Approximate values from a learned model for real and hypothetical materials (not calculations):

| Formula | Space group | Case | Theory | E_vac − EF [eV] |
|---|---|---|---|---|
| Pd3Ge | Immm, no. 71 | (010) surface | ML-r²SCAN+rVV10 | 4.81 |
| Ni3Cs2C14Te4 | P6/m, no. 175 | (0001) surface | ML-r²SCAN | 2.79 |